# Approximate values from a learned model for possibly hypothetical materials (not calculations)

| compound | space group | case | method | remark | result |
|---|---|---|---|---|---|
| orthorhombic V3Rh2Pt3 | Immm | - | ML-r²SCAN | - | estimated VBM–CBM gap 0.00 eV |
| MgTa2O6 (101) (P4_2/mnm)/SiO2 (001) (I-42d) interface | - | - | ML-r2SCAN+rVV10 with HSE06 band edges | - | valence-band edge of MgTa2O6 above that of SiO2 1.22 eV |
| monoclinic RbAuS3 | C2/c | - | ML-r²SCAN | - | enthalpy of formation -0.54 eV atom⁻¹ |
| La-doped Al at 650 K | - | - | ML-r²SCAN | - | GB segregation free energy -1.80 eV |
| amorphous ZrO2–TiO2–HfO2 (56 mol% ZrO2, 34 mol% TiO2, 10 mol% HfO2) | - | - | ML-r2SCAN+rVV10 | a learned potential made the glass | energy of formation ΔE_f -3.56 eV atom⁻¹ |
| SrGd2O4 (100) (Pnma) deposited on GaAs (111)A (F-43m), coincidence cell 2 | - | - | ML-r2SCAN+rVV10 | this method failed a lab check | W_sep 1.10 J/m^2 |
| AgBiP2S6 | P-1 | O on S's site, in the growth that favours it most | ML-r2SCAN+rVV10 with HSE06 band edges | further charges may be stable | E_form (E_F at midgap) 0.49 eV |
| orthorhombic RbVO2(TeO4) | P2_12_12_1 | - | ML-r²SCAN | - | effective hole mass 11.3 m0 |
| amorphous Zr39Ge36Sb25 (at.%) | - | - | ML-r²SCAN | a learned potential made the glass | static dielectric constant ε_0 21.3 |
| rhombohedral Pd8NTe4Se3 | R-3m | - | ML-HSE | - | estimated VBM–CBM gap 0.00 eV |
| crystalline Ti3AlN4 gate on Al2O3 | - | - | ML-r²SCAN | a learned potential made the glass; this method failed a lab check | effective work function (EWF) 3.26 eV |
| trigonal La7Ir3C2F22 | P-31c | neutral fluorine vacancy defect, F-rich chemical potentials | ML-r²SCAN | - | formation enthalpy 5.24 eV |
| monoclinic Sm2MgIrO6 | P2_1/c | - | ML-r2SCAN+rVV10 | - | modulus of rigidity 73 GPa |
| HgGaYO4 | P4122 | (110) surface | ML-r2SCAN+U | - | surface formation energy 0.88 J/m^2 |
| trigonal TlSi6 | P-3m1 | (11-22) face | ML-r²SCAN | - | E_vac − E_F 4.44 eV |
| cubic Pd3Au2O | P4_132 | (2 1 0) face | ML-r²SCAN | - | surface formation energy 1.19 J/m^2 |